| Crystal | Functional | Remark | Work of separation [J/m²] |
|---|---|---|---|
| Pnma GeSe(100) on I-4 ZnGa2Se4(100) | ML-r²SCAN+rVV10 | this method failed a lab check | 0.22 |
| CaF<sub>2</sub>(110) [Fm-3m]/MgO(100) [Fm-3m] junction | ML-r²SCAN+rVV10 | this method failed a lab check | 0.65 |
| LaPd<sub>3</sub>(100) [Pm-3m]/NbAs(101) [I4<sub>1</sub>md] junction, lattice match 3 | ML-r²SCAN+rVV10 | this method failed a lab check | 3.10 |
| ZnS(110) [F-43m]/MnTe(10-10) [P6<sub>3</sub>/mmc] junction, lattice match 2 | ML-r²SCAN+rVV10 | this method failed a lab check | 0.29 |
| LaFeO<sub>3</sub>(100) [Pnma]/Bi<sub>2</sub>GeTe<sub>4</sub>(0001) [R-3m] junction | ML-r²SCAN+rVV10 | this method failed a lab check | 0.39 |
| BaTi<sub>2</sub>O<sub>5</sub>(10-1) [C2]/CuAl(001) [C2/m] junction | ML-r²SCAN+rVV10 | this method failed a lab check | 1.69 |
| Mn<sub>2</sub>Au(103) [I4/mmm]/TiC(100) [Fm-3m] junction | ML-r²SCAN+rVV10 | this method failed a lab check | 2.51 |
| Ti<sub>2</sub>AlC(0001) [P6<sub>3</sub>/mmc]/BN(111)B [F-43m] junction, lattice match 2 | ML-r²SCAN+rVV10 | this method failed a lab check | 4.91 |